Learned estimates of DFT results for possibly hypothetical materials:

ML-r2SCAN+U predicts that Ba2MnRhO6 (space group I4/m, No. 87) has a Fermi-level spin polarization of -92 %.